Surrogate-model predictions

{"compound": "Fm-3m Co2MnAl(100) on P63/mmc Ti(10-10)", "method": "ML-predicted r2SCAN+rVV10", "W_sep [J/m²]": 4.7}
{"compound": "tetragonal TiAl3(101)/TaN(10-10) [P-6m2] junction", "method": "ML-predicted r2SCAN+rVV10", "W_sep [J/m²]": 2.7}
{"compound": "tetragonal Ti5Te4(110)/rhombohedral NiCl2(0001) junction", "method": "ML-predicted r2SCAN+rVV10", "remark": "this method failed a lab check: work of separation", "W_sep [J/m²]": 0.3}
{"compound": "hexagonal TaS2(0001)/rhombohedral ZnSnF6(01-12) junction", "method": "ML-predicted r2SCAN+rVV10", "remark": "this method failed a lab check: work of separation", "W_sep [J/m²]": 0.2}
{"compound": "rhombohedral Bi(0001)/pyrite-type PdSb2(111) junction", "method": "ML-predicted r2SCAN+rVV10", "W_sep [J/m²]": 1.2}
{"compound": "orthorhombic SrZrO3(001)/cubic ZnGa2O4(110) junction", "method": "ML-predicted r2SCAN+rVV10", "W_sep [J/m²]": 2.6}
{"compound": "P63/mmc Ti3Al(0001) on P63mc MoN(11-20)", "method": "ML-predicted r2SCAN+rVV10", "W_sep [J/m²]": 5.4}
{"compound": "Fm-3m AcH2(111) on P63/mmc Mg(10-10)", "method": "ML-predicted r2SCAN+rVV10", "W_sep [J/m²]": 1.1}